Surrogate-model predictions

P6_3/mmc MnAs(10-10) covered by P4/mmm MnPt(101) was studied in ML-r2SCAN+rVV10, where its work of separation (WoS) equals 2.17 J m⁻².

Within ML-r2SCAN+rVV10, Ba(110) on an YAlO3(100) substrate (remark: this method failed a lab check: a work of adhesion's change between two substrates) is found to have an interfacial cleavage energy of 0.94 J m⁻².

I4/mcm Ta2Si(211) on P213 CoSi(100) was studied in ML-r2SCAN+rVV10, where its work of separation (WoS) equals 3.88 J m⁻².

Within ML-r2SCAN+rVV10, P4/mmm FePd(101) covered by P6_3/mmc ZrNi3(0001) is found to have a work of separation (WoS) of 4 J m⁻².

R-3 CaMgC2O6(10-14) covered by F-43m CdTe(111)B was studied in ML-r2SCAN+rVV10, where its work of separation (WoS) equals 0.41 J m⁻².

Pm-3m Ni3Si(100) covered by Fm-3m Co(100) was studied in ML-r2SCAN+rVV10, where its work of separation (WoS) equals 5.55 J m⁻².

Within ML-r2SCAN+rVV10, C2/c GdNbO4(010) covered by Pm-3m HoMg(110) (remark: this method failed a lab check: work of separation) is found to have a work of separation (WoS) of 1.57 J m⁻².

Within ML-r2SCAN+rVV10, Fm-3m CaS(100) covered by P4_2/mnm V8N(100) (remark: this method failed a lab check: work of separation) is found to have a work of separation (WoS) of 1.55 J m⁻².

Within ML-r2SCAN+rVV10, Pd(001) on WB(112) (α-MoB structure) (remark: this method has passed no lab check, and failed one on pairs that react) is found to have an interfacial cleavage energy of 4.17 J m⁻².

Within ML-r2SCAN+rVV10, P6_3/mmc Nb4AlC3(0001) covered by P6_3/mmc Ho(10-10) is found to have a work of separation (WoS) of 3.53 J m⁻².

Within ML-r2SCAN+rVV10, La(111) on PtSi(210) (MnP structure) (remark: this method has passed no lab check, and failed one on pairs that react) is found to have an interfacial cleavage energy of 3.07 J m⁻².

Within ML-r2SCAN+rVV10, Fm-3m Ir(100) on Cmcm ZrSi2(021) is found to have a work of separation (WoS) of 5.14 J m⁻².

Fd-3m Bi2Ir2O7(110) on Pm-3m BaMoO3(110) was studied in ML-r2SCAN+rVV10, where its work of separation (WoS) equals 3.04 J m⁻².

Within ML-r2SCAN+rVV10, Fm-3m PbS(100) covered by I-42m Cu2CdSiTe4(001) is found to have a work of separation (WoS) of 0.54 J m⁻².

Within ML-r2SCAN+rVV10, Fd-3m Si(111) covered by P6_3/mmc Lu(10-11) (remark: this method failed a lab check: work of separation) is found to have a work of separation (WoS) of 3.47 J m⁻².

I4/mmm Sr2TiO4(001) covered by Pmc2_1 AlInN2(100) [wurtzite (11-20)] was studied in ML-r2SCAN+rVV10, where its work of separation (WoS) equals 2.39 J m⁻².